# Output of a DFT surrogate for real and hypothetical materials (not calculations)

When amorphous SiO2/HfO2 with an oxide layer of 75% Zr and 25% Sm is calculated with ML-DFT-r2SCAN (remark: a learned potential made the glass; this method failed a lab check; the HfO2 is largely crystalline), the ΔV_T is -0.192 V.